These notes report only estimates from a machine-learned model of what the named methods would give, not calculations or measurements. Some random noise has been added.

ML-estimated DFT-HSE06 interstitial-to-cluster binding energy for the complex formed when the Pd_i defect joins a cluster of two C substituted next to a vacancy in α-germanium (remark: all defects neutral): 3.2 eV.
The ML-estimated DFT-HSE06 value of the association energy for neutral pair from neutral constituents (energy cost of separating the pair) for In on Si's site next to interstitial Cu in diamond cubic Si (Fd-3m) is 1.51 eV.
Next is carbon at an interstitial site bound to the vacancy-centred S3V cluster in diamond-cubic Ge (#227), where ML-estimated DFT-HSE06 puts the incremental binding energy (separate cluster and interstitial minus the combined complex, all neutral) at about 1.2 eV.
The ML-estimated DFT-HSE06 data give the E_b (neutral defects, positive if bound) for a nearest-neighbor Na_{Si}–Ni_{Si} pair in diamond cubic Si (Fd-3m) as 1.57 eV.
Within ML-estimated DFT-HSE06, the incremental interstitial binding energy for interstitial vanadium added to a vacancy decorated with two N on adjacent substitutional sites in diamond-cubic Ge (Fd-3m) (remark: all defects neutral) comes to 3.8 eV.
Based on ML-estimated DFT-HSE06, the Eb (neutral defects, energy released on pairing) for a substitutional H impurity at the Ge site adjacent to a substitutional Ta impurity at the Ge site (HGe–TaGe) in zinc blende Si₀.₅Ge₀.₅ (modeled as an ordered alloy) is estimated at 2.45 eV.
With the ML-estimated DFT-HSE06 functional, the complex binding energy (neutral pair from neutral constituents, positive = bound) for Br on Si's site next to In on Si's site in zinc-blende SiGe (F-43m, an ordered alloy) works out to about 1.27 eV.
Method: ML-estimated DFT-HSE06; property: binding energy for neutral pair from neutral constituents (energy released on pairing); structure: F on Ge's site next to vanadium on Ge's site in diamond-cubic Ge (Fd-3m); value: 1.84 eV.
Within ML-estimated DFT-HSE06, the binding energy (positive if they attract) (between neutral defects) for a complex of an Al interstitial defect and Cu at a substitutional site in Si comes to 3.4 eV.
Using ML-estimated DFT-HSE06, we find that the interstitial binding energy (relative to the existing neutral cluster and a distant neutral interstitial, positive if bound) for an extra zirconium atom between lattice sites attached to the SeV cluster in diamond cubic elemental silicon is about 2.8 eV.
In the ML-estimated DFT-HSE06 description of a cluster of two Al and one In substituted next to a vacancy in diamond cubic Si (Fd-3m) (remark: all defects neutral), the overall binding energy is 3.9 eV.
Applied to interstitial Fe next to interstitial Zn in diamond-cubic Ge (Fd-3m), ML-estimated DFT-HSE06 gives the complex binding energy (neutral pair from neutral constituents, > 0 is attractive) as 1.2 eV.
Next is Ti on Si's site next to interstitial Mn in diamond cubic Si (Fd-3m), where ML-estimated DFT-HSE06 puts the binding energy (positive if they attract) (between neutral defects) at about 1.4 eV.
Property: Eb for neutral pair from neutral constituents (positive means attraction); system: the Zr–Li complex (Zr_{Si}–Liᵢ) in diamond cubic silicon; ML-estimated DFT-HSE06 value: 0.7 eV.
With ML-estimated DFT-HSE06, the capture energy (drop in energy on adding one neutral interstitial to the neutral cluster) for interstitial aluminum held at a monovacancy with four N substituted in its first shell in diamond-cubic germanium is 2.8 eV.
If ML-estimated DFT-HSE06 is used for a substitutional sulfur dopant paired with an interstitial chromium atom in α-germanium, the resulting binding energy for neutral defects (isolated defects minus complex) is about 1.9 eV.
